The following values are all machine-learning estimates of the named functional's results, rather than calculations or measurements. Some random noise has been added.

For Se occupying one Si site where Sr meets Si(001) (remark: an idealized interface), the dopant segregation energy (positive if the dopant prefers the semiconductor interior to every interface site) expected from ML-predicted DFT (r2SCAN) is -2.5 eV.
Entry for a vacancy of O next to Au on In's site in InGaZnO4 (P2/m, an ordered alloy): ML-predicted hybrid DFT (HSE06) pairing energy (isolated defects minus complex) for neutral defects = 2.8 eV.
In ML-predicted hybrid DFT (HSE06), the association energy (positive = bound) for neutral pair from neutral constituents associated with a Ga_{La}-Ni_{i} pair in hexagonal lanthanum oxide is 1.7 eV.
This section concerns the vacancy-centred AlIn3V cluster in Si (remark: all defects neutral), whose total binding energy in ML-predicted hybrid DFT (HSE06) is about 5.9 eV.
Entry for the Cr(110)-on-ZrO2(111) (baddeleyite type) interface carrying 0.62 ML of H (remark: not checked against measurements): ML-predicted DFT (r2SCAN) relaxed work of separation (impurity left on the energetically preferred surface) = 1.12 J m-2.
Our ML-predicted DFT (r2SCAN) estimate of the relaxed separation work for the Tl(0001)/C40-type TaSi2(10-11) boundary decorated with B at a dose of 8.8e14 cm^-2 (remark: not checked against measurements) is about 0.7 J m-2.
